Estimates, from a fitted model

For each compound: ML-estimated volume per atom [Å³ per atom]; ML-estimated thermal conductivity [W m⁻¹ K⁻¹]; ML-estimated shear modulus [GPa]; ML-estimated bulk modulus [GPa]
K3Ce2C4O12F = 13.37 1.7 29.7 60
NaNbCdO4 = 12.86 2.0 41.7 103
Nd2Cu2Cd = 22.8 11 18.7 58
CaTa3.15Nb0.85O11 = 12.77 2.3 59 172
CaNa6O4 = 14.30 4.2 34.0 59
Cs6Ga2P3F21 = 19.37 0.74 7.3 16.5
K6ZnB4O10 = 14.84 1.6 17.6 40.2
Co3Ba9SO9 = 21.9 1.1 25.9 60
K3V3Ge2O13 = 14.53 2.1 31.9 59
SrCaTi2N4 = 13.92 5.7 57 118
RbNaSr2Yb2F12 = 15.13 1.8 28.8 55
KZnCl3 = 26.3 0.9 8.8 17.3
Ce21Fe8In7N12 = 20.2 1.7 42.8 91
Cmce Co3I7 = 31.7 1.5 8.3 14.8
NaLiV2O4F4 = 12.10 1.9 25.3 45.0
CdSb6S8H4 = 21.7 1.0 12.5 22.0
H4PN3 = 9.05 3.5 12.7 20.8
Pnma ScSiIr = 15.76 5.7 95 180
BTaO5C = 12.44 6.7 42.5 74
Yb15Ge19 = 22.0 8.0 36.6 70
FeBiPS4 = 21.8 1.5 18.6 35.4
Ti2FeAs2O10 = 12.27 2.5 45.2 94
Fe0.92Cr1.96In0.04S4 = 17.94 2.8 38.4 85
BaP3S6 = 24.0 1.3 12.3 23.1